Surrogate-model predictions for materials that may not exist:

ML-r2SCAN meta-GGA run on WTc2Ru5 (space group Amm2) finished: fraction of incident sunlight absorbed by an opaque specimen = 32 %